However they are worded, all statements below give machine-learned estimates of the named method's results, not calculations or measurements. Some random noise has been added.

Here the work of separation after relaxation for an interface holding C impurities at 7.0e14 cm⁻² between Re(0001) and Ta-ended Ta2B(001) (CuAl2 structure) (remark: not checked against measurements) is given by estimated r2SCAN as 4.9 J/m2.
If estimated r2SCAN is used for Fe(110) in contact with Pt-ended delafossite-type PtCoO2(0001) across an interface containing B at 2/3 monolayer coverage (remark: not checked against measurements), the resulting relaxed adhesion energy (work per area to split the interface, minimized over which surface keeps the impurity) is 5.0 J/m².
The short answer is that the estimated r2SCAN work of adhesion (energy per area to part the interface into relaxed surfaces, leaving the impurity where the energy is lower) for a layer of Os(0001) on a substrate of C-ended WC(0001) (tungsten carbide structure) with a sheet density of 8.0e14 Mg atoms per cm² sandwiched between them (remark: not checked against measurements) is 2.35 J/m².
What does estimated r2SCAN give for the impurity-modified work of separation of Ni(001)/rutile-type RuO2(100) with H at a dose of 3.6e14 cm^-2 between film and substrate (remark: not checked against measurements)? about 2.33 J/m2.
The relaxed separation energy per unit area for NaF(001) (rock salt structure) covered first with 2.4 atoms of B per square nanometre and then with W(110) (remark: not checked against measurements), according to estimated r2SCAN, is 0.2 J/m2.
